Rough figures, taken from calculations and perturbed at random.

The upper bound on the migration barrier (in all three dimensions) that approximate DFT (r2SCAN) assigns to migration of the Pd interstitial in ordered ferroelectric Hf0.5Zr0.5O2 (+2 charge state) is about 3.79 eV.
With the approximate DFT (r2SCAN) functional, the upper bound on the migration barrier (in all three dimensions) for migration of the Pt interstitial in θ-Al2O3 (neutral) works out to 3.3 eV.
In the case of migration of the Be interstitial in hexagonal La2O3 (+2 charge state) (remark: The lowest form's or the saddle's largest moves, in the smaller cell and then in HSE06, add up to over 0.8 Å, so HSE06's value is less sure), the upper bound on the migration barrier (in all three dimensions) from approximate DFT (r2SCAN) is about 1.6 eV.
If approximate DFT (r2SCAN) is used for the Cu–vacancy pair moving on the Ni sublattice in orthorhombic NiSi, the resulting upper bound on the migration barrier (in all three dimensions) is 2.43 eV.
For the upper bound on the migration barrier (in all three dimensions) of migration of the Ca interstitial in rhombohedral LaAlO3 (+2 charge state), approximate DFT (r2SCAN) yields 1.28 eV.
